Within ML-DFT (r2SCAN), a Ti3O(010) slab (space group Cmmm) is found to have a work function φ of 3.92 eV. Within ML-r2SCAN+rVV10, C7H7LiO4 (space group P2_1/c) is found to have a hole eff. mass of 7.9 mₑ. CoB(001)/BaZrO3(100) was studied in ML-r2SCAN+rVV10 (remark: this method failed a lab check), where its separation work equals 1.92 J/m². Within ML-DFT (r2SCAN), Sr3Zr2Mn13Cd9N15 (space group R-3m) is found to have a predicted band gap Eg of 0.00 eV. Within ML-DFT (r2SCAN), K2GeO2S (space group C2/m) is found to have a predicted band gap Eg of 3.59 eV. Ra4Sr2Al9Fe3O24 (space group C2/m) was studied in ML-r2SCAN+U, where its rigidity modulus equals 47.8 GPa. a ScVPt(10-10) slab (space group P6/mmm) was studied in ML-r2SCAN+rVV10, where its work function φ equals 3.59 eV. Within ML-DFT (r2SCAN), ZnBe3Te4 (space group C2) is found to have an ε∞ (r2SCAN) of 7.14. amorphous Fe82B15Co3 was studied in ML-DFT (r2SCAN) (remark: a learned potential made the glass; the modulus is about 15% above a fully relaxed glass's), where its modulus of elasticity in tension equals 164 GPa. YRhIrGe2 (space group P4/nmm) was studied in ML-DFT (r2SCAN), where its plasma frequency equals 4.10 eV. Cs2AlBSe4 (space group I-4) was studied in ML-DFT (r2SCAN), where its bulk elastic modulus equals 26.2 GPa. Within ML-r2SCAN+rVV10, NiAl(110) in contact with CaSnO3(001) (orthorhombic perovskite type) (remark: this method failed a lab check) is found to have an ideal work of separation (W_sep) of 2.05 J/m². Within ML-DFT (r2SCAN), Si and O on each other's sites in Si2O3 (space group P-1) (charge: 0) is found to have a formation energy of a close antisite pair of 7.15 eV. glassy La29Ba7B5.4O58.6 was studied in ML-r2SCAN+rVV10 (remark: a learned potential made the glass), where its mass density equals 5.79 g/cm³. Co5Rh6Si (space group Cmmm) was studied in ML-DFT (r2SCAN), where its plasma frequency equals 4.38 eV. Within ML-r2SCAN+rVV10, amorphous Zn75La25 oxide (remark: a learned potential made the glass) is found to have an energy of formation ΔEf of -2.15 eV per atom. Within ML-r2SCAN+rVV10, an In2Ti4O9(01-2) slab (space group P-1) is found to have an ionization potential (IP) of 5.27 eV. Arsenic substituting for silicon in CaSi(NbO4)2 (space group C2/m) was studied in ML-r2SCAN with HSE06 band edges (remark: further charges may be stable), where its E(+/0) - E_VBM equals 3.62 eV. glassy Si–Al–O–N (33.1 at.% Si, 9.3 at.% Al, 12.1 at.% O and 45.5 at.% N) was studied in ML-r2SCAN with HSE06's shift (remark: a learned potential made the glass; this method failed a lab check), where its predicted Tauc gap energy ET equals 4.78 eV. Within ML-hybrid DFT (HSE06), La4SiBiTe2 (space group P2/m) is found to have a predicted band gap Eg of 0.00 eV. Within ML-r2SCAN, quasi-harmonic to first order, GaSbO4 (space group Cmmm) is found to have an αV/3 at 300 K (r2SCAN) of 5.3 ×10⁻⁶ K⁻¹. double-layer PdSeS was studied in ML-r2SCAN+rVV10 (remark: this method failed a lab check), where its interfacial work of separation equals 0.413 J/m². an YPtAl3(121) slab (space group Pnma) was studied in ML-r2SCAN+rVV10, where its work function φ equals 4.12 eV. Within ML-r2SCAN+rVV10, Mn3Ga(001)/orthorhombic SrZrO3(010) (remark: this method failed a lab check) is found to have a separation work of 1.80 J/m².